{"formula": "Mn₂Ge₃O₈", "sg": "C2/m", "xc": "ML-r²SCAN+U", "rigidity modulus [GPa]": 60}
{"formula": "SrTi₀.₇₅Sn₀.₂₅O₃/SrSnO₃ heterojunction, (001) orientation, at the in-plane lattice constant of SrHf₀.₅Sn₀.₅O₃", "xc": "an ML model of a dielectric-dependent hybrid + SOC", "remark": "this method failed a lab check", "CBO (SrSnO₃ relative to SrSn₀.₂₅Ti₀.₇₅O₃) [eV]": -0.13}